Neural-network predictions for real and hypothetical materials

AlAsO₄ [#6]; ML-r2SCAN; ion-clamped dielectric constant (r²SCAN): 2.77
amorphous SiO2/HfO2 with an oxide layer of 50% Mo and 50% In; ML-r2SCAN (remark: a learned potential made the glass; this method failed a lab check; the HfO2 is largely crystalline); change in threshold voltage: -0.194 V
disilicon dinitride oxide (010)/ruthenium(0001) interface; ML-r2SCAN+rVV10 (remark: this method failed a lab check); work of separation: 2.50 J m⁻²
crystalline TaV on amorphous HfO2 with 4.5 O/nm² between them; ML-r2SCAN (remark: a learned potential made the glass; this method failed a lab check); effective work function: 3.95 eV